Machine-learning estimates (not simulated directly)

Formula, Symmetry, Method, Remark, Result
Ag5NaSe4O12Cl2, P4/mnc, ML-DFT-HSE06, -, ion-clamped dielectric constant 3.47
"Al0.5625In0.4375As/GaAs0.4375P0.1875Sb0.375, pseudomorphic on GaAs(110)", -, ML-HSE06 with spin–orbit coupling, this method failed a lab check, valence band lineup (first layer measured from the second layer) -0.58 eV
NbZn3 on F-terminated diamond(111), -, ML-r2SCAN with HSE06 band edges, this method failed a lab check, n-type Schottky barrier 0.70 eV
Ba6Ta6Te3Au2O32, Pm, ML-SCAN, -, estimated band gap E_g 1.52 eV
Sc5NiO8, F-43m, ML-r2SCAN+rVV10, -, modulus of rigidity (G) 57 GPa
K2Ti3Ge3N4O23, C2, ML-r2SCAN+rVV10, -, bulk modulus B_0 43.8 GPa
Sb (0001) bonded to NbC (001), -, ML-r2SCAN+rVV10, this method failed a lab check, work of separation W_sep 0.69 J/m^2
VRh3 on c-BN (110), -, ML-r2SCAN with HSE06 band edges, this method failed a lab check, n-type Schottky barrier 3.12 eV
Cs12P8I27Br9, P-1, ML-DFT-HSE06, -, ion-clamped dielectric constant 4.00
Cr2AmAs4O14, P-1, ML-r2SCAN+U, -, electron effective mass 9.0 m₀
monolayer MoS2 on Mo(100), -, ML-r2SCAN+rVV10, -, unrelaxed interfacial cleavage energy 2.69 J/m^2
CuCaLiF8, I-4, ML-r2SCAN+U, -, hole mass 9.6 m₀